a-Si₀.₈B₀.₂O₀.₈₉₁N₀.₆₇₂
functional: ML-r²SCAN+rVV10
remark: a learned potential made the glass
⟨CN_cation⟩: 3.76

In0.625Al0.25Ga0.125As/In0.9375Ga0.0625As0.1875P0.8125 on InP(001)
functional: ML-HSE06+SOC
estimated band gap of In₀.₆₂₅Al₀.₂₅Ga₀.₁₂₅As: 0.94 eV